formula & symmetry & system & method & remark & result \\
\hline
HfO$_2$ with a MgRu overlayer & - & - & ML-r2SCAN meta-GGA & a learned potential made the glass; this method failed a lab check & gate electrode EWF 3.37 eV \\
aluminum arsenate & P3$_1$21 & - & ML-r2SCAN meta-GGA & - & direction-averaged phonon thermal conductivity of the isotopically pure crystal at 300 K from the Boltzmann transport equation with r2SCAN 4.6 W/m·K \\
Nb$_4$NiS$_8$ & P6$_3$/mmc & pair of Nb_S and S_Nb antisite defects, charge: 0 & ML-r2SCAN+rVV10 & - & site-exchange energy for two neighboring atoms 7.01 eV \\
CaMoO$_3$ (0001) surface & P$\bar{3}$1m & - & ML-r2SCAN meta-GGA & - & surface energy γ 1.29 J m⁻² \\
tetragonal AlGaAs$_2$ (100) [zincblende (110)] with a hexagonal V$_2$AlC (0001) overlayer & - & - & ML-r2SCAN+rVV10 with HSE06 band edges & this method failed a lab check & barrier height Φ$_{Bn}$ 0.62 eV \\
interface of Al$_{0.125}$Ga$_{0.875}$P$_{0.625}$Sb$_{0.375}$ with Si$_{1-x}$Ge$_x$ (x = 0.6875), pseudomorphic on Si$_{0.5}$Ge$_{0.5}$(001) & - & - & ML-HSE06 + SOC & this method failed a lab check & ΔE$_c$ (second layer relative to the first layer) -0.17 eV \\
amorphous Mg40As17Se43 & - & - & ML-r2SCAN+rVV10 & a learned potential made the glass & formation energy per atom (E$_{form}$) -0.97 eV per atom \\
CuLi$_4$Na$_4$O$_6$Zn & P1 & - & ML-r2SCAN+U & - & shear modulus μ 39.5 GPa \\
hexagonal RhTe (10$\bar{1}$1) on a rhombohedral CaSnO$_3$ (0001) substrate & - & - & ML-r2SCAN+rVV10 & this method failed a lab check & work of separation (WoS) 0.57 J m⁻² \\
interface of MgTe with CdSe$_{1-x}$Te$_x$ (x = 0.875), pseudomorphic on CdTe(001) & - & - & ML-HSE06 + SOC & this method failed a lab check & ΔE$_v$ (first layer relative to the second layer) -0.61 eV \\
CaPd3As & Imma & - & ML-r2SCAN meta-GGA & - & ħω_p 3.34 eV \\
Gd5Y3O12 & I212121 & (001) surface & ML-RPBE & - & ΔE_C (RPBE) 4.16 eV \\